Estimates, from a fitted model

compound | ML-estimated band gap [eV]
Ca2PdO4: 1.6
Cs2NaYb0.2Y0.8Cl6: 5.3
HFe2SbO5: 1.9
Sb0.05V0.95AgI2O8: 2.2
Gd2VNiO6: 1.1
Al0.15Ga0.85Sb: 0.9
GeH5CI2.48Br0.52N2: 2.0
GaAs0.99Bi0.01 (#216): 1.3
Cs2Ge3HgSe8: 2.2
AgZn3GaO5: 2.7
AgInS4Si: 2.9
Ta2Ni4O9: 3.4
Fe1.952Co0.048O3: 2.1
TlCr5O8: 2.2
BiScTe2S: 0.29
Pb0.2Sr0.8Te0.45Se0.35S0.2: 1.8
LiNb3(TaO3)4: 0.66
Tl0.15Zn1.5Co0.5Se3: 1.3
AuPO4 (C2/m): 2.6
Cd4Cs2I3: 2.7
Fe2Ge0.6Mn0.4O4: 1.9
Cs2IrO2.4Se0.6: 1.1
BaTlPSe4: 2.2
KCdAlTe3: 2.1
Rb5SiP3 (#62): 1.6
Li2Sc2SiS6 (#43): 2.8
NaDy3Fe6O14: 1.9
Cu1.4Mg0.6SO5: 2.9
LaAlFe2S6: 1.0
Pb0.98Sr0.02TiO3: 3.6
NiO0.98F0.02: 3.9
KRbTe: 2.7